crystal & space group & system & method & remark & result \\
\hline
CuV2O6 & Pmmm & - & ML-DFT (r2SCAN) & - & hole mass 7.0 m_e \\
Zr7ScMo2C2N4 (10-10) surface & P-6 & - & an ML model of the study of adsorption in HSE06 (starting from r2SCAN's structures) & - & adsorption energy of CO by HSE06 -2.63 eV \\
non-crystalline Si–Sr–K–P–O (17.6 at.% Si, 16.4 at.% Sr, 3.2 at.% K, 2.8 at.% P and 60.1 at.% O) & - & - & ML-r2SCAN+rVV10 & a learned potential made the glass & Young's modulus 56 GPa \\
β-Ga2O3/β-Al1.5In0.5O3 on β-Al0.25In0.25Ga1.5O3(010) & - & - & an ML model of a dielectric-dependent hybrid+SOC & this method failed a lab check & hole barrier from the first layer into the second 0.26 eV \\
Si1−xGex (x = 0.75)/Si1−xGex (x = 0.0625) heterojunction on Si(110) & - & - & ML-HSE06+SOC & this method failed a lab check & hole barrier from the first layer into the second 0.75 eV \\
Al (100) contact to 1L-MoSSe (S side down) & - & - & ML-r2SCAN+rVV10 with HSE06 band edges & this method failed a lab check & electron barrier 0.39 eV \\
Cu13Pd3 & P4/mmm & - & ML-r2SCAN, quasi-harmonic to first order & - & mean linear thermal expansion at 300 K by r2SCAN 14.3 10⁻⁶/K \\
cubic TiN (100)/orthorhombic SrBi2Ta2O9 (110) interface & - & - & ML-r2SCAN+rVV10 with HSE06 band edges & this method failed a lab check & electron barrier 0.12 eV \\
Mg2Zr3O8 & P4332 & (110) surface & ML-DFT (r2SCAN) & - & ionization energy 6.77 eV \\
ScMg11Zn & C2/m & (10-1) surface & ML-DFT-PBEsol & - & work function 3.67 eV \\
tetragonal Ag2BaGeS4 (001)/triclinic CaGe2O5 (10-1) & - & - & ML-r2SCAN+rVV10 with HSE06 band edges & - & valence offset (film less substrate) 2.57 eV \\
In0.5Al0.1875Ga0.3125As/GaAs0.6875Sb0.3125 on InP(110) & - & - & ML-HSE06+SOC & this method failed a lab check & hole barrier from the first layer into the second -0.44 eV \\
Th3Sc3Mn2Ni8 & I4/mcm & - & ML-r2SCAN, from the Fermi surface & - & mean plasma frequency 2.23 eV \\
Zr3In on top of diamond (001) & - & - & ML-r2SCAN with HSE06 band edges & this method failed a lab check & electron barrier 3.89 eV \\
Ca3Te2S & P-3m1 & - & ML-r2SCAN+rVV10 & without LO-TO splitting & highest zone-center phonon frequency 268 cm-1 \\
Ca3NbP3O & Pnma & - & ML-DFT (r2SCAN) & - & mean electron effective mass 1.08 m_e \\
Mg4Se3S & Cmcm & - & ML-r2SCAN+rVV10 & without LO-TO splitting & highest zone-center phonon frequency 347 cm-1 \\
amorphous Ge66Ti23Zr8Al3 oxide & - & - & ML-DFT (r2SCAN) & a learned potential made the glass & static dielectric constant 9.0 \\
Mn5CrO12 & C2/m & - & ML-r2SCAN+U & - & predicted band gap 0.84 eV \\
Sr2Hf4AlZn9Cu4 & Pmm2 & - & ML-DFT (r2SCAN) & - & shear modulus 43.6 GPa \\
Sc9V6C14 & C2/c & - & ML-DFT (r2SCAN) & - & shear modulus 127 GPa \\
BaMgIn2S12 & I-43m & - & ML-HSE06+D3 & - & predicted band gap 2.94 eV \\
amorphous SiO2/HfO2 with a mixed-oxide dipole layer (50% Ge, 50% Mo) & - & - & ML-DFT (r2SCAN) & a learned potential made the glass; this method failed a lab check; the HfO2 is largely crystalline & threshold shift -0.189 V \\
Gd3ONTe2 & P-4 & Te migration by the vacancy mechanism, charge: 2, path: the easiest & ML-HSE06 on a learned potential's paths & - & migration barrier 1.06 eV \\